Compound & Space group & Case & Functional & Remark & (+1/0) donor level above the valence band [eV] \\
\hline
KBa2PaO5 & Immm & K on Ba's site & ML-DD-RSH-CAM & further charges may be stable & 1.33 \\
MgHgZn$_2$S$_4$ & I$\bar{4}$2m, tetragonal & chromium substitutional on magnesium (CrMg) & ML-HSE06 & further charges may be stable & 1.13 \\